Throughout this document, values are a machine-learned model's estimates of what the named functional would produce, not calculations or measurements. Some random noise has been added.

Entry for substitutional As with As occupying one Ge site as its nearest neighbour in Ge: ML-predicted HSE06 neutral-pair binding energy (positive when the pair is more stable than its separate neutral parts) = 0.2 eV.
For a system consisting of a pair of adjacent defects in SiGe comprising the Na-on-Si substitution and P substituting for Si, the ML-predicted HSE06 neutral-pair binding energy (positive when the pair is more stable than its separate neutral parts) is 1.6 eV.
With the ML-predicted r2SCAN functional, the minimum segregation energy (interface minus semiconductor interior, at the most favourable site) for the Ba (bcc)/Si(001) interface with Ta at an interstitial site (remark: an idealized interface) works out to about -0.1 eV.
If ML-predicted HSE06 is used for the Pd_i defect bound to the vacancy-dopant cluster As2V in Ge, the resulting interstitial detachment energy (cost of moving the added interstitial far from the cluster, all species neutral) is 2.93 eV.
